ML-HSEsol gives Ca4SnTe5 (I4/mmm) an electronic permittivity of 10.6.
ML-r²SCAN gives the (110) surface of Cu16InB15Se32 (I-4) (from the bulk band edges) an ionization energy of 4.96 eV.